| formula | symmetry | theory | onset of direct absorption at 10 per μm [eV] |
|---|---|---|---|
| CrGeO5 | No. 85 | ML-r2SCAN shifted to the HSE06 gap | 3.38 |
| Ca6Cr3Br2ClO12 | Pbcm | ML-r2SCAN+U shifted to the HSE06 gap | 3.67 |
| In2LaGaCl6 | No. 148 | ML-r2SCAN+rVV10 shifted to the HSE06 gap | 4.07 |
| RaTm2Se4 | No. 62 | ML-r2SCAN shifted to the HSE06 gap | 3.62 |
| FrV2AsO8 | No. 147 | ML-r2SCAN shifted to the HSE06 gap | 4.61 |
| Fe2O2H3 | No. 15 | ML-r2SCAN shifted to the HSE06 gap | 2.66 |
| PbRuTeO6 | No. 149 | ML-r2SCAN shifted to the HSE06 gap | 2.05 |
| Ba2NbWN5 | No. 36 | ML-r2SCAN shifted to the HSE06 gap | 3.40 |